Neural-network predictions for real and hypothetical materials:

We ran ML-r2SCAN on Sc₂MnAgGe₄ in Pm and found that its average linear thermal expansion coefficient at 300 K is 16 ppm/°C.
We ran ML-r2SCAN, quasi-harmonic to first order on V₄Fe₃Rh in Pmmm and found that its direction-averaged linear expansion coefficient αL(300 K) computed with the r2SCAN functional is 9 ppm/°C.
When In₃BiP₄ in P4̄3m is calculated with ML-r2SCAN+rVV10, the average linear thermal expansion coefficient at 300 K is 5 ppm/°C.
When CdIn₂Te₄ (cadmium indium telluride) in I4̄ is calculated with ML-r2SCAN, the average linear thermal expansion coefficient at 300 K is 9 ppm/°C.
When Sc₄C₃ in I4̄3d is calculated with ML-r2SCAN, the average linear thermal expansion coefficient at 300 K is 9 ppm/°C.
We ran ML-r2SCAN+rVV10 on ordered Gd₂UTe₂.₅Se₂.₅ in Pnma and found that its average linear thermal expansion coefficient at 300 K is 12 ppm/°C.
When Sc₂Ni₂Si in P4/mbm is calculated with ML-r2SCAN, the average linear thermal expansion coefficient at 300 K is 12 ppm/°C.
When LaVO4 in P21/c is calculated with ML-r2SCAN, the average linear thermal expansion coefficient at 300 K is 8 ppm/°C.
We ran ML-r2SCAN+rVV10, quasi-harmonic to first order on Ta₂Se₃ in C2/m and found that its direction-averaged linear expansion coefficient αL(300 K) computed with the r2SCAN functional is 10 ppm/°C.
When ScPd2Al in Fm-3m is calculated with ML-r2SCAN, quasi-harmonic to first order, the direction-averaged linear expansion coefficient αL(300 K) computed with the r2SCAN functional is 14 ppm/°C.
When Th₂AlC₂ in I4/mmm is calculated with ML-r2SCAN, quasi-harmonic to first order, the direction-averaged linear expansion coefficient αL(300 K) computed with the r2SCAN functional is 7 ppm/°C.
We ran ML-r2SCAN on Mn₂BiTe in Pnma and found that its average linear thermal expansion coefficient at 300 K is 19 ppm/°C.
When Pd₂HfO₆ in Pmn2₁ is calculated with ML-r2SCAN, quasi-harmonic to first order, the direction-averaged linear expansion coefficient αL(300 K) computed with the r2SCAN functional is 4 ppm/°C.
When Zn₂ZrO₄ in R3̄ is calculated with ML-r2SCAN, the average linear thermal expansion coefficient at 300 K is 1 ppm/°C.
We ran ML-r2SCAN on Sr₂Ti₂As₂OF₂ in I4/mmm and found that its average linear thermal expansion coefficient at 300 K is 12 ppm/°C.
When Sc2Fe5Pd5Pt12 in P-1 is calculated with ML-r2SCAN, quasi-harmonic to first order, the direction-averaged linear expansion coefficient αL(300 K) computed with the r2SCAN functional is 10 ppm/°C.
We ran ML-r2SCAN, quasi-harmonic to first order on Fe3Ru in Fm-3m and found that its direction-averaged linear expansion coefficient αL(300 K) computed with the r2SCAN functional is 10 ppm/°C.
When LiSiGeN₃ in C2/c is calculated with ML-r2SCAN, quasi-harmonic to first order, the direction-averaged linear expansion coefficient αL(300 K) computed with the r2SCAN functional is 5 ppm/°C.
When Y7C2Bi3 in Cmmm is calculated with ML-r2SCAN, quasi-harmonic to first order, the direction-averaged linear expansion coefficient αL(300 K) computed with the r2SCAN functional is 11 ppm/°C.
We ran ML-r2SCAN, quasi-harmonic to first order on Li7PaO6 in P1 and found that its direction-averaged linear expansion coefficient αL(300 K) computed with the r2SCAN functional is 18 ppm/°C.
When Li4Sr3Ge2As6 in C2/m is calculated with ML-r2SCAN, quasi-harmonic to first order, the direction-averaged linear expansion coefficient αL(300 K) computed with the r2SCAN functional is 18 ppm/°C.
We ran ML-r2SCAN, quasi-harmonic to first order on LaTiN₂ in R3̄m and found that its direction-averaged linear expansion coefficient αL(300 K) computed with the r2SCAN functional is 11 ppm/°C.
We ran ML-r2SCAN, quasi-harmonic to first order on CaBeSi in P6₃/mmc and found that its direction-averaged linear expansion coefficient αL(300 K) computed with the r2SCAN functional is 12 ppm/°C.
When Sm₃Al₅O₁₂ in Ia3̄d is calculated with ML-r2SCAN, the average linear thermal expansion coefficient at 300 K is 7 ppm/°C.
When Sm₃Sc₂Re₃Ge₂Ir₅ in P6̄2m is calculated with ML-r2SCAN, quasi-harmonic to first order, the direction-averaged linear expansion coefficient αL(300 K) computed with the r2SCAN functional is 8 ppm/°C.
When MgScGaO₄ in R3̄m is calculated with ML-r2SCAN, quasi-harmonic to first order, the direction-averaged linear expansion coefficient αL(300 K) computed with the r2SCAN functional is 6 ppm/°C.
We ran ML-r2SCAN on wurtzite-derived Mg₂PN₃ and found that its average linear thermal expansion coefficient at 300 K is 5 ppm/°C.
When ErSi (erbium monosilicide) in Cmcm is calculated with ML-r2SCAN, quasi-harmonic to first order, the direction-averaged linear expansion coefficient αL(300 K) computed with the r2SCAN functional is 9 ppm/°C.
When Y6Ti8C3S2N6 in P1 is calculated with ML-r2SCAN, quasi-harmonic to first order, the direction-averaged linear expansion coefficient αL(300 K) computed with the r2SCAN functional is 7 ppm/°C.
We ran ML-r2SCAN on Sc₆CrS₂ in P6̄2m and found that its average linear thermal expansion coefficient at 300 K is 13 ppm/°C.
When Mg3N in P6322 is calculated with ML-r2SCAN, the average linear thermal expansion coefficient at 300 K is 15 ppm/°C.
We ran ML-r2SCAN+rVV10, quasi-harmonic to first order on Sc₅ZrN₄ in Cmmm and found that its direction-averaged linear expansion coefficient αL(300 K) computed with the r2SCAN functional is 7 ppm/°C.